A fitted model's guesses.

indium oxide iodide in No. 148; ML-DFT-r2SCAN (remark: without LO-TO splitting); highest zone-center phonon frequency: 526 cm⁻¹
FePtTmSi₂ in No. 160; ML-DFT-r2SCAN (remark: 4f levels left out); estimated band gap: 0.00 eV